formula	functional	remark	electron barrier height [eV]
BaSnO3(100) (Pm-3m) contacted by NbP(001) (I41md)	ML-r2SCAN+rVV10 with HSE06 band edges	this method failed a lab check	-0.76
P-3m1 Sb2Te(0001) on P21/c La2Si2O7(001)	ML-r2SCAN+rVV10 with HSE06 band edges	this method failed a lab check	3.50